Formula & Symmetry & System & Theory & Remark & Result \\
\hline
zinc metaarsenite & #14 & point defect $\mathrm{Cu_{Zn}}$, in the growth regime where the defect forms most readily & ML-r2SCAN+rVV10 with HSE06 band edges & further charges may be stable & formation energy with Fermi level in mid gap 0.77 eV \\
Te$_{0.87}$S$_{0.13}$ glass & - & - & an ML model of a learned potential & - & density 5.58 g/cm³ \\
LaLuSeSO & #2 & - & ML-r2SCAN+rVV10 & - & mean electron effective mass 0.86 m_e \\
tetragonal BaTe$_2$(112)/monoclinic Cu$_2$GeSe$_3$(010) junction & - & - & ML-r2SCAN+rVV10 & this method failed a lab check & work of separation 0.67 J/m² \\
β-Al0.25In0.5Ga1.25O3/β-Al0.75In0.5Ga0.75O3 on β-Al0.5Ga1.5O3(001) & - & - & an ML model of a dielectric-dependent hybrid + spin-orbit coupling & this method failed a lab check & hole barrier from the first layer into the second 0.08 eV \\
Rh(111)/MgTiO$_3$(10$\bar{1}$4) interface & - & - & ML-r2SCAN+rVV10 with HSE06 band edges & - & electron barrier 1.54 eV \\
Cs$_4$TlI$_3$ & #123 & point defect $\mathrm{V_{I}}^{0}$, iodine-rich environment & ML-r2SCAN+rVV10 & - & formation energy 3.65 eV \\
FeBSe$_3$ & #58 & - & ML-r2SCAN+rVV10 & - & shear modulus 31.1 GPa \\
GaSe(0001) [P$\bar{6}$m2] covered by hexagonal PbI$_2$(0001) [4H polytype] & - & - & ML-r2SCAN+rVV10 with HSE06 band edges & - & valence offset (film less substrate) -1.10 eV \\
Rh$_{12}$Pd$_2$As$_7$ & #148 & - & ML-r2SCAN & - & estimated band gap 0.00 eV \\
Tl & Im-3m & dilute P solute & ML-r2SCAN & - & heat of solution from its element 1.00 eV \\
As5Te6 & C2/m & (310) surface & ML-r2SCAN & - & work function 4.50 eV \\
ScAu4In & I-4 & - & ML-r2SCAN & - & plasma frequency 3.69 eV \\
Fe$_2$Sn$_3$SeS$_6$ & #62 & Sn diffusion via vacancies, ion charge: 2, path: the easiest & ML-HSE06 on a learned potential's paths & - & migration barrier 0.96 eV \\
K$_3$OsH$_7$ & #42 & - & ML-HSE06+D3 & - & electronic permittivity 2.90 \\
CaLa$_4$Ti$_2$Al$_7$In & #136 & - & ML-r2SCAN & - & formation energy -0.43 eV/atom \\
stack with a mixed oxide of zirconium (75%) and barium (25%) between amorphous SiO$_2$ and amorphous HfO$_2$ & - & - & ML-r2SCAN & a learned potential made the glass; this method failed a lab check; the HfO2 is largely crystalline & threshold shift -0.530 V \\
Ti$_{0.63}$P$_{0.37}$O$_{2.185}$ glass & - & - & ML-r2SCAN & a learned potential made the glass & static dielectric constant 15.2 \\
interface between PdCoO$_2$ and β-Ga$_2$O$_3$(100) & - & - & ML-r2SCAN with HSE06 band edges & this method failed a lab check & electron barrier 2.09 eV \\
TaRhTe$_4$ bilayer & - & - & ML-r2SCAN+rVV10 & this method failed a lab check & work of separation 0.356 J/m² \\
KTaSi$_2$O$_7$ & #11 & - & ML-r2SCAN & - & mean lattice thermal conductivity with one isotope of each element at 300 K by the Boltzmann equation in r2SCAN 2.34 W/(m K) \\
Be2TeS & P-4m2 & - & ML-r2SCANh & - & static dielectric constant 7.6 \\
MoRh3 on AlGaN2(10-10) & - & - & ML-r2SCAN with HSE06 band edges & this method failed a lab check & electron barrier 2.17 eV \\
HfZrLaO$_x$N$_y$ glass (Hf:Zr:La = 82:10:8, O:N = 83:17) & - & - & ML-r2SCAN+rVV10 & a learned potential made the glass & density 9.00 g/cm³ \\
ReO3 on 3C-SiC(110) & - & - & ML-r2SCAN & - & interface energy -2.68 J/m² \\
Pb$_2$HgF$_6$ & #71 & - & ML-r2SCAN and HSE06 & - & electronic permittivity 3.16 \\
Be$_3$MoN$_4$ & #31 & - & ML-HSE06 & - & estimated band gap 3.65 eV \\
Cs$_2$Pd$_3$Bi$_2$ & #166 & - & ML-r2SCAN & - & estimated band gap 0.00 eV \\
interface between ZrIr$_3$ and ZnO(000$\bar{1}$) & - & - & ML-r2SCAN & - & interface energy -0.44 J/m² \\
MgCo$_3$P$_2$ & #12 & - & ML-r2SCAN & - & plasma frequency 2.12 eV \\
ZnInTiF$_6$ & #15 & - & ML-r2SCAN+U+rVV10 & - & bulk modulus 38.3 GPa \\
Cu with Sb in solid solution (650 K) & - & - & ML-r2SCAN & - & free energy of segregation to grain boundaries -0.72 eV \\